Estimated by a model fitted to DFT

{"compound": "TaN(10-11) [P-62m] on top of tetragonal SrMoO4(001)", "method": "surrogate r2SCAN+rVV10", "remark": "this method failed a lab check: work of separation", "separation work [J/m²]": 1.56}
{"compound": "fcc Cu(100) on top of orthorhombic Sr2SnS4(010)", "method": "surrogate r2SCAN+rVV10", "remark": "this method failed a lab check: work of separation", "separation work [J/m²]": 0.91}
{"compound": "P63/mcm Zr5Ge3(10-10) on Immm CsS(011)", "method": "surrogate r2SCAN+rVV10", "remark": "this method failed a lab check: work of separation", "separation work [J/m²]": 1.91}
{"compound": "trigonal BiPO4(0001) on top of hexagonal MnTe(0001)", "method": "surrogate r2SCAN+rVV10", "separation work [J/m²]": 0.84}
{"compound": "orthorhombic Ca3GeO(121) on top of trigonal MgBr2(0001)", "method": "surrogate r2SCAN+rVV10", "separation work [J/m²]": 0.4}
{"compound": "cubic CoGa(110) on top of cubic LiBr(100)", "method": "surrogate r2SCAN+rVV10", "remark": "this method failed a lab check: work of separation", "separation work [J/m²]": 0.31}
{"compound": "anti-ThCr2Si2-type Gd2BiO2(001) on top of α-W(111)", "method": "surrogate r2SCAN+rVV10", "separation work [J/m²]": 3.3}
{"compound": "cubic ThN(100) on top of trigonal La2O3(01-11)", "method": "surrogate r2SCAN+rVV10", "remark": "this method failed a lab check: work of separation", "separation work [J/m²]": 1.56}
{"compound": "tetragonal FeNi(101) on top of bcc Cs(111)", "method": "surrogate r2SCAN+rVV10", "separation work [J/m²]": 0.83}
{"compound": "Pm-3m SrMg(111) on P2/c ScNbO4(110)", "method": "surrogate r2SCAN+rVV10", "remark": "this method failed a lab check: work of separation", "separation work [J/m²]": 1.43}
{"compound": "R-3 Mo3Te4(01-12) on Pm-3m YZn(100)", "method": "surrogate r2SCAN+rVV10", "separation work [J/m²]": 1.85}
{"compound": "Pnma PdSi(011) on P-421m AgYTe2(101)", "method": "surrogate r2SCAN+rVV10", "remark": "this method failed a lab check: work of separation", "separation work [J/m²]": 1.05}
{"compound": "cubic ScAuSn(100) on top of cubic LuNiSb(110)", "method": "surrogate r2SCAN+rVV10", "separation work [J/m²]": 1.87}
{"compound": "monoclinic Ta2Te3(20-1) on top of trigonal CaMg2As2(10-11)", "method": "surrogate r2SCAN+rVV10", "remark": "this method failed a lab check: work of separation", "separation work [J/m²]": 0.43}
{"compound": "hexagonal BeO(11-20) on top of orthorhombic CaCl2(100)", "method": "surrogate r2SCAN+rVV10", "separation work [J/m²]": 0.35}
{"compound": "tetragonal V3B2(100) on top of tetragonal CoPt(001)", "method": "surrogate r2SCAN+rVV10", "separation work [J/m²]": 5.38}
{"compound": "Im-3 IrP3(100) on F-43m AlAs(100)", "method": "surrogate r2SCAN+rVV10", "separation work [J/m²]": 1.79}
{"compound": "Sb(0001) on LaPO4(001) (monazite structure)", "method": "surrogate r2SCAN+rVV10", "remark": "this method failed a lab check: a work of adhesion's change between two substrates", "ideal work of separation (W_sep) [J/m²]": 0.32}
{"compound": "orthorhombic ScGe(010) on top of cubic SrTiO3(110)", "method": "surrogate r2SCAN+rVV10", "remark": "this method failed a lab check: work of separation", "separation work [J/m²]": 1.5}
{"compound": "Ag(111)/Ta2C(0001) (anti-CdI2 structure) interface", "method": "surrogate r2SCAN+rVV10", "remark": "this method has passed no lab check, and failed one on pairs that react", "ideal work of separation (W_sep) [J/m²]": 3.28}
{"compound": "tetragonal AgLaOS(001) on top of tetragonal BaWO4(001)", "method": "surrogate r2SCAN+rVV10", "separation work [J/m²]": 0.67}
{"compound": "cubic PdCu3(100) on top of NaCl-type HoS(100)", "method": "surrogate r2SCAN+rVV10", "separation work [J/m²]": 2.04}
{"compound": "fcc Cu(110) on top of rhombohedral RbSmS2(0001)", "method": "surrogate r2SCAN+rVV10", "remark": "this method failed a lab check: work of separation", "separation work [J/m²]": 0.35}
{"compound": "V(110)/SiO2(0001) (quartz structure) interface", "method": "surrogate r2SCAN+rVV10", "remark": "this method failed a lab check: a work of adhesion's change between two substrates", "ideal work of separation (W_sep) [J/m²]": 0.31}
{"compound": "cubic PbS(100) on top of triclinic Nb2Se9(010)", "method": "surrogate r2SCAN+rVV10", "separation work [J/m²]": 0.46}
{"compound": "tetragonal Bi2O2Se(112) on top of trigonal ZrSe2(0001)", "method": "surrogate r2SCAN+rVV10", "separation work [J/m²]": 0.36}
{"compound": "fcc Pt(111) on top of tetragonal Mo5Si3(101)", "method": "surrogate r2SCAN+rVV10", "separation work [J/m²]": 4.8}
{"compound": "tetragonal GeO2(101) on top of trigonal Ag2BaS2(0001)", "method": "surrogate r2SCAN+rVV10", "separation work [J/m²]": 0.51}
{"compound": "Ce(111)/BN(0001) (layered boron nitride structure) interface", "method": "surrogate r2SCAN+rVV10", "remark": "this method failed its lab check", "ideal work of separation (W_sep) [J/m²]": 0.33}
{"compound": "β-Mo2N(001) on top of antiperovskite Ti3AlC(111)", "method": "surrogate r2SCAN+rVV10", "separation work [J/m²]": 4.06}
{"compound": "WC-type ZrTe(11-20) on top of α-Ta(110)", "method": "surrogate r2SCAN+rVV10", "separation work [J/m²]": 2.7}
{"compound": "Fm-3m Ni(111) on Pnma PbCl2(100)", "method": "surrogate r2SCAN+rVV10", "remark": "this method failed a lab check: work of separation", "separation work [J/m²]": 0.99}